Surrogate-model predictions (not simulated directly):

Q: What does ML-DFT (r2SCAN) give for a (1 1 -1)-oriented monoclinic Cu5 Ru2 surface (C2/c)?
A: The WF is 4.64 eV.

Task: estimate the ML-DFT (r2SCAN) result for a (3 1 0)-oriented cubic Ni1 O4 Sc2 surface (Fd-3m).
Answer: surface formation energy 1.44 J/m²

Task: estimate the ML-r2SCAN+rVV10 with HSE06 band edges result for Pm-3m TiRu(110) on Im-3 IrSb3(110) (remark: this method failed a lab check).
Answer: n-type SBH 0.74 eV

Q: What does ML-r2SCAN+rVV10 give for hexagonal B3 P2 Ti2 V2 (P6/mmm)?
A: The B0 is 225 GPa.

Q: What does ML-DFT (r2SCAN) give for an amorphous SiO2/HfO2 stack with an oxide layer whose cations are 75% zirconium and 25% gadolinium (remark: a learned potential made the glass; this method failed a lab check; the HfO2 is largely crystalline)?
A: The Vth shift is -0.167 V.

Q: What does ML-DFT (r2SCAN) give for a (1 0 0)-oriented orthorhombic ordered Sc0.25Al0.75N surface (Pmn21)?
A: The surface formation energy is 2.00 J/m².

Task: estimate the ML-DFT (r2SCAN) result for Ba3Ga9Cu5Ir (I4/mmm).
Answer: estimated electronic band gap 0.00 eV

Task: estimate the ML-hybrid DFT (HSE06) result for a tellurium dopant on a fluorine site in rhombohedral F6 Mg1 Pd1 (R-3) (remark: further charges may be stable).
Answer: (+/0) CTL above the VBM 2.33 eV